{"formula": "film of largely disordered Zr3Be on amorphous ZrO2, with 4.5 O/nm² at the interface", "xc": "ML-r²SCAN", "remark": "a learned potential made the glass", "unrelaxed work of separation [J/m²]": 3.8}